Estimates, from a fitted model

# ML-estimated Debye temperature [kelvins]; ML-estimated Hill shear modulus [GPa]; ML-estimated thermal conductivity [W/(m K)]; ML-estimated highest phonon frequency [cm⁻¹]; ML-estimated melting point [K]
Cd<sub>2</sub>Sn 180 16 37.8 110 520
SrPPt0.86Pd2.14 (P4/nmm) 210 43 16.2 340 1500
Ba<sub>0.89</sub>Ru<sub>2.4</sub>Rh<sub>1.6</sub>P<sub>12</sub> 510 90 6.9 500 1600
Al<sub>0.99</sub>GeNaSn<sub>0.01</sub> 280 23 3.10 330 1000
CaTi<sub>2</sub>Sb<sub>2</sub> 260 36 2.87 280 1800
ZrGa<sub>4</sub>W<sub>2</sub>S<sub>14</sub> 230 16 2.31 480 1200
Pd7Sb6Sn4 220 34 21.1 200 1000
ErSbS 250 39 13.1 270 1700
SrWS<sub>4</sub> 210 15 1.82 490 1300
CsTaSe<sub>2</sub>O<sub>9</sub> 240 19 1.81 1000 1100
Ca3GaNi6As7 300 38 14.0 260 1300
Ag<sub>2</sub>CsGaF<sub>6</sub> 240 19 0.83 550 920
LaPd0.7Cu0.3Ga3 290 40 21.2 240 1300
Gd5Ga24 (I-43m) 280 40 16.3 250 990
LuTlNi<sub>4</sub> (F-43m, No. 216) 270 54 15.6 280 1500
Ti<sub>2.1</sub>Ni<sub>2</sub>Sn<sub>0.9</sub> 380 68 7.5 330 1500
Sb<sub>1.03</sub>As<sub>0.97</sub> 240 28 10.2 190 880
CuIr<sub>2</sub>Te<sub>3.72</sub>S<sub>0.28</sub> (P-3m1, No. 164) 160 24 3.76 270 1200
Au<sub>3</sub>Sb 140 19 23.7 140 860
Ca<sub>2</sub>VH<sub>4</sub>As<sub>3</sub>O<sub>13</sub> 440 35 2.21 1900 1100
NbTaZr 190 32 16.7 230 2100
TaCaSe<sub>2</sub> 280 44 2.93 240 1900
LaCu<sub>0.9312</sub>Ga<sub>0.0388</sub>Sb<sub>2</sub> 230 30 14.1 170 1400
SmCoIn (P-62m) 250 37 5.3 210 1300
TlSb<sub>2</sub>Cu 170 19 12.8 160 640
Ni<sub>2.91</sub>Sc<sub>0.09</sub>Sb<sub>2</sub> (R-3m, No. 166) 310 52 18.2 280 1300
Cu<sub>0.085</sub>Ni<sub>0.765</sub>V<sub>2</sub>S<sub>4</sub> 370 42 2.55 410 1400
ZrGaNi 390 78 12.3 260 1500
ZrNi<sub>0.05</sub>Te<sub>2.92</sub>Se<sub>0.08</sub> 190 20 6.3 230 1400
VInPd2 230 41 10.4 200 1500
RhPS<sub>3</sub> 240 18 7.5 600 940
As2Pd3 220 29 14.3 240 1200